Estimates, from a fitted model

ML-estimated Debye characteristic temperature [K]
Rb4Co2SbTeCl9, 170
intermetallic Zr2.1Rh2Sn0.9, 300
EuHoS, 220
CeCr2SiN, 430
Mg9Sn2Se7S6, 300
LuSi3.13Ni0.272Rh0.408, 430
SrPtGa0.1In1.9, 210
tungsten lead oxide (WPbO), 220
intermetallic Be13Zr, 990
lanthanum arsenide (La2As3), 270
Ge8Ga41, 260
HoPt2CN2, 260
Cu3Ag2P3HO12, 360
B1.2P1.8W5, 380
barium tin sulfide (BaSnS3), 270
Ti2Sm2As4Ru2O21, 410
Ba0.08Mn0.92As, 300
Mg3Al2Ge3O12, 660
intermetallic Ti6Ru7Al16, 440
nickel iridium platinum oxide (NiIrPtO6), 390
LaMn2Ni2N, 330
gold palladium telluride (Au0.16Pd0.84Te2), 210
TaCoSe, 270
Ca2Pd(PO4)2, 420
tantalum copper telluride (TaCuTe2), 170
lutetium nickel hydride (LuNiH2), 370
La3Ni1.6Na0.4B2N3, 340
Ho3Rh, 150
CeRu0.3Ir0.7Al, 220
europium ruthenium silicide (EuRu2Si2), 310
Sc3Ge5Co, 370
CdVS3, 260